Estimates from a network trained on simulations for materials that may not exist (not first-principles results)

[ML-r²SCAN+rVV10] Hf3V2Si3 (P63/mcm): formation enthalpy = -0.81 eV/atom